Estimated by a model fitted to DFT

Compound, Space group, Case, Method, Result
4H-SiC, P63mc, Al on C's site next to Cl on C's site, ML-predicted hybrid DFT (HSE06), pair binding energy for neutral pair from neutral constituents (energy released on pairing) 2.04 eV
GaP, -, complex formed by a Fe interstitial and Te replacing P, ML-predicted hybrid DFT (HSE06), pair binding energy for Te_P[+1] + Fe_i[+1] → (Te_P–Fe_i)[+2] (energy released on pairing) -0.44 eV
cubic BN, -, complex formed by a Cu interstitial and Cl replacing N, ML-predicted hybrid DFT (HSE06), pair binding energy for E_F at the VBM (energy released on pairing) -2.47 eV
monoclinic InGaZnO4, P2/m, "complex formed by a Be interstitial and Nb replacing Zn, alloy with ordered site occupancy", ML-hybrid DFT (HSE06), pair binding energy for neutral pair from neutral constituents (energy released on pairing) -0.29 eV
2H-WSe2, -, complex formed by Fe replacing W and Cd replacing W, ML-predicted hybrid DFT (HSE06), pair binding energy for Cd_W[-3] + Fe_W[0] → (Cd_W–Fe_W)[-3] (energy released on pairing) 0.04 eV
cubic In2O3, -, complex formed by a C interstitial and La replacing In, ML-predicted hybrid DFT (HSE06), pair binding energy for La_In[0] + C_i[0] → (La_In–C_i)[0] (energy released on pairing) 0.34 eV
monoclinic HfO2, -, complex formed by a C interstitial and In replacing Hf, ML-predicted hybrid DFT (HSE06), pair binding energy for neutral pair from neutral constituents (energy released on pairing) 3.15 eV
beta-Si3N4, P63/m, P on Si's site next to Sn on Si's site, ML-hybrid DFT (HSE06), pair binding energy for P_Si[+1] + Sn_Si[0] → (P_Si–Sn_Si)[+1] (energy released on pairing) 0.14 eV
beta-Ga2O3, C2/m, Ti on Ga's site next to Ti on Ga's site, ML-predicted hybrid DFT (HSE06), pair binding energy for Ti_Ga[0] + Ti_Ga[+1] → (Ti_Ga–Ti_Ga)[+1] (energy released on pairing) 0.1 eV
zinc-blende Si0.5Ge0.5, -, "complex formed by O replacing Si and Li replacing Ge, alloy with ordered site occupancy", ML-estimated hybrid DFT (HSE06), pair binding energy for E_F at the VBM (energy released on pairing) 2.36 eV
AlAs, -, complex formed by a Mn interstitial and F replacing As, surrogate hybrid DFT (HSE06), pair binding energy for neutral pair from neutral constituents (energy released on pairing) 1.36 eV
alpha-Al2O3, -, complex formed by a F interstitial and Fe replacing Al, estimated hybrid DFT (HSE06), pair binding energy for Fe_Al[0] + F_i[0] → (Fe_Al–F_i)[0] (energy released on pairing) 0.66 eV
wurtzite AlN, P63mc, K on Al's site next to Si on Al's site, ML-hybrid DFT (HSE06), pair binding energy for K_Al[-2] + Si_Al[+1] → (K_Al–Si_Al)[-1] (energy released on pairing) 1.31 eV
anatase TiO2, -, complex formed by Y replacing Ti and Br replacing O, surrogate hybrid DFT (HSE06), pair binding energy for E_F at the CBM (energy released on pairing) 0.07 eV
monoclinic ordered Hf0.5Zr0.5O2, Pc, "complex formed by Si replacing O and Al replacing Zr, alloy with ordered site occupancy", surrogate hybrid DFT (HSE06), pair binding energy for neutral pair from neutral constituents (energy released on pairing) 3.46 eV
diamond-cubic Ge, Fd-3m, C on Ge's site next to F on Ge's site, ML-predicted hybrid DFT (HSE06), pair binding energy for neutral pair from neutral constituents (energy released on pairing) 0.94 eV
sinoite (Si2N2O), -, complex formed by a Na interstitial and a Na interstitial, ML-predicted hybrid DFT (HSE06), pair binding energy for Na_i[-1] + Na_i[+1] → (Na_i–Na_i)[0] (energy released on pairing) 1.92 eV
bromellite (BeO), -, complex formed by a vacancy on the Be sublattice and Sc replacing Be, ML-estimated hybrid DFT (HSE06), pair binding energy for Sc_Be[+1] + V_Be[0] → (Sc_Be–V_Be)[+1] (energy released on pairing) 0.95 eV
α-SnO, P4/nmm, Ga on Sn's site next to interstitial Li, ML-estimated hybrid DFT (HSE06), pair binding energy for E_F at the CBM (energy released on pairing) 0.42 eV
monoclinic ZrO2, -, complex formed by F replacing O and Be replacing Zr, surrogate hybrid DFT (HSE06), pair binding energy for Be_Zr[-2] + F_O[+1] → (Be_Zr–F_O)[-1] (energy released on pairing) 1.01 eV
ZnO, -, complex formed by a vacancy on the O sublattice and C replacing O, ML-predicted hybrid DFT (HSE06), pair binding energy for C_O[0] + V_O[+1] → (C_O–V_O)[+1] (energy released on pairing) 1.01 eV
ceria (CeO2), Fm-3m, complex formed by Hf replacing Ce and As replacing Ce, surrogate hybrid DFT (HSE06), pair binding energy for As_Ce[-3] + Hf_Ce[0] → (As_Ce–Hf_Ce)[-3] (energy released on pairing) 0.31 eV
rhombohedral perovskite LaAlO3, -, complex formed by a vacancy on the La sublattice and Ge replacing Al, surrogate hybrid DFT (HSE06), pair binding energy for Ge_Al[+1] + V_La[0] → (Ge_Al–V_La)[+1] (energy released on pairing) 0.1 eV
quartz (SiO2), P3221, complex formed by Zn replacing Si and Hf replacing Si, ML-estimated hybrid DFT (HSE06), pair binding energy for neutral pair from neutral constituents (energy released on pairing) 1.03 eV
tetragonal rutile SnO2, -, complex formed by a vacancy on the O sublattice and Ag replacing Sn, ML-predicted hybrid DFT (HSE06), pair binding energy for E_F at the VBM (energy released on pairing) 0.68 eV
zinc-blende ZnSe, F-43m, Sb on Zn's site next to a vacancy of Se, ML-estimated hybrid DFT (HSE06), pair binding energy for Sb_Zn[+1] + V_Se[0] → (Sb_Zn–V_Se)[+1] (energy released on pairing) 1.12 eV
Si, -, complex formed by a Mn interstitial and a substitutional In atom, surrogate hybrid DFT (HSE06), pair binding energy for neutral pair from neutral constituents (energy released on pairing) 1.54 eV
cubic BAs, -, complex formed by Na replacing B and C replacing As, ML-predicted hybrid DFT (HSE06), pair binding energy for C_As[-1] + Na_B[0] + h⁺ → (C_As–Na_B)[0] (energy released on pairing) 1.48 eV
2H-MoS2, -, complex formed by a Na interstitial and Ni replacing Mo, ML-estimated hybrid DFT (HSE06), pair binding energy for neutral pair from neutral constituents (energy released on pairing) 1.46 eV
wurtzite GaN, P63mc, Hf on Ga's site next to Zn on Ga's site, ML-estimated hybrid DFT (HSE06), pair binding energy for E_F at the VBM (energy released on pairing) 0.23 eV
HfSiO4, I41/amd, Ge on Si's site next to interstitial Cu, estimated hybrid DFT (HSE06), pair binding energy for Ge_Si[0] + Cu_i[+2] → (Ge_Si–Cu_i)[+2] (energy released on pairing) 0.14 eV
bixbyite Y2O3, -, complex formed by a Cl interstitial and Ca replacing Y, ML-estimated hybrid DFT (HSE06), pair binding energy for Ca_Y[0] + Cl_i[+1] → (Ca_Y–Cl_i)[+1] (energy released on pairing) 0.87 eV